Surrogate-model predictions

4H-SiC, nearest-neighbor Hᵢ–Sc_Si pair by surrogate HSE (remark: shallow levels aren't counted) → transition level above valence band (0/-2) 2.62 eV
Ge, germanium-vacancy-assisted migration of germanium-site antimony, q = -2 by ML-estimated r²SCAN → migration barrier 0.9 eV